Machine-learning estimates, not calculations

crystal & case & method & result \\
\hline
monoclinic HfO2 & nearest-neighbour pair of Be at an interstitial site and Ba on the Hf sublattice & ML-estimated HSE06 & complex binding energy for total charge 0 1.41 eV \\
low quartz (SiO2) & Se atom occupying an O site paired with a Si atom occupying an O site & surrogate HSE06 & binding energy associated with Se_O(+1) + Si_O(+3) → Se_O–Si_O(+4) 0.76 eV \\